| crystal | symmetry | theory | remark | highest zone-center phonon frequency [cm⁻¹] |
|---|---|---|---|---|
| triclinic Ca2MoN3 | P-1 | ML-r2SCAN meta-GGA | without LO-TO splitting | 898 |
| monoclinic ordered ZnSiAs0.5P1.5 | C2 | ML-r2SCANh | without LO-TO splitting | 489 |
| monoclinic Sr3Sb4PdO15 | C2/m | ML-r2SCAN meta-GGA | without LO-TO splitting | 723 |
| PrGdIr2Os2 | Pm | ML-r2SCAN meta-GGA | without LO-TO splitting | 224 |
| orthorhombic disodium sulfide | Cmcm | ML-HSEsol | without LO-TO splitting | 274 |
| orthorhombic Lu7TaNi4O17 | Fddd | ML-r2SCAN meta-GGA | without LO-TO splitting | 723 |
| Na2PuF6 | Immm | ML-r2SCAN meta-GGA | without LO-TO splitting | 488 |
| cubic Zn4MgAu | F-43m | ML-r2SCAN meta-GGA | without LO-TO splitting | 248 |
| tetragonal Ba3Sc2Be2Te8 | P4bm | ML-r2SCAN+rVV10 | without LO-TO splitting | 491 |
| tetragonal Cu4Sn6Ge3TeS12 | P4 | ML-r2SCAN meta-GGA | without LO-TO splitting | 321 |
| Ba2SnTe4 | Ama2 | ML-r2SCAN+rVV10 | without LO-TO splitting | 179 |
| orthorhombic RbTmSiO4 | Pnma | ML-r2SCAN meta-GGA | without LO-TO splitting | 1024 |
| mullite-type Bi2Ga4O9 | - | ML-r2SCAN meta-GGA | without LO-TO splitting | 848 |
| rhombohedral Sr4Mn3TiO12 | R-3m | ML-r2SCAN+U | without LO-TO splitting | 819 |
| tetragonal sodium metagermanate | P42/mnm | ML-r2SCAN meta-GGA | without LO-TO splitting | 853 |
| monoclinic CrTeO4 | P2/m | ML-r2SCAN+rVV10 | without LO-TO splitting | 741 |
| monoclinic Ca2YAg5S6 | C2/m | ML-r2SCAN meta-GGA | without LO-TO splitting | 332 |
| rhombohedral Al3O3(PO4) | R3m | ML-r2SCAN meta-GGA | without LO-TO splitting | 1170 |
| Sr8Mn7CrN14 | Pmmn | ML-r2SCAN meta-GGA | without LO-TO splitting | 773 |
| trigonal NaCaRhF6 | P321 | ML-r2SCAN meta-GGA | without LO-TO splitting | 560 |
| trigonal neodymium oxysulphide | P-3m1 | ML-r2SCAN meta-GGA | without LO-TO splitting | 433 |
| monoclinic TlHgBr3 | P21/m | ML-r2SCAN+rVV10 | without LO-TO splitting | 202 |
| monoclinic Ga2N6H2O4·2H2O | C2/m | ML-r2SCAN meta-GGA | without LO-TO splitting | 3598 |
| tetragonal ordered Mg0.5Zn0.5SiAs2 | P4bm | ML-r2SCAN meta-GGA | without LO-TO splitting | 423 |